{"compound": "Ni3Nb2Si", "space_group": "#166", "method": "ML-DFT (r2SCAN)", "fractional change in magnetic moment per fractional change in volume": 1.39}
{"compound": "FePt2TeO6", "space_group": "#2", "method": "ML-r²SCAN+U", "fractional change in magnetic moment per fractional change in volume": 0.05}
{"compound": "MnAg2CaS4", "space_group": "#23", "method": "ML-DFT (r2SCAN)", "fractional change in magnetic moment per fractional change in volume": 0.33}
{"compound": "MnMo2S4", "space_group": "C2/m", "method": "ML-DFT (r2SCAN)", "fractional change in magnetic moment per fractional change in volume": 0.33}
{"compound": "PbCu2V2O8", "space_group": "I41cd", "method": "ML-r²SCAN+U", "fractional change in magnetic moment per fractional change in volume": 0.10}
{"compound": "Gd2GeAl6Si4", "space_group": "R-3m", "method": "ML-DFT (r2SCAN)", "fractional change in magnetic moment per fractional change in volume": 0.10}
{"compound": "MoCoFe6Mg21O31", "space_group": "#87", "method": "ML-r²SCAN+U", "fractional change in magnetic moment per fractional change in volume": 0.07}
{"compound": "Cu3P2O10H2", "space_group": "#148", "method": "ML-r²SCAN+U", "fractional change in magnetic moment per fractional change in volume": 0.04}